Rough figures, taken from calculations and perturbed at random

Crystal & Space group & Case & Method & Remark & Result \\
\hline
monoclinic hafnium dioxide & P2$_{1}$/c & vacancy-H pair ($\mathrm{V_{O}}$–$\mathrm{H_{i}}$) & approximate HSE06 & - & binding energy (positive if they attract) (v_O(0) + H_i(-1) → v_O–H_i(-1)) 0.46 eV \\
h-boron nitride & P6$_{3}$/mmc & Si-vacancy pair ($\mathrm{Si_{B}}$–$\mathrm{V_{B}}$) & approximate HSE06 & Si_B–v_B(+1) has rearranged away from the named sites; v_B can rearrange into a lower defect & binding energy (positive if they attract) (Fermi level at the valence band's top) 2.09 eV \\